Properties predicted by machine learning for possibly hypothetical materials (not first-principles results)

We ran ML-r2SCAN meta-GGA on Sr2Hf7O16 [R-3] and found that its energy separation between the two highest valence bands is 0.013 eV.

When NaAg2SbSe4 [I-42m] is calculated with ML-r2SCAN+rVV10, the energy separation between the two highest valence bands is 0.120 eV.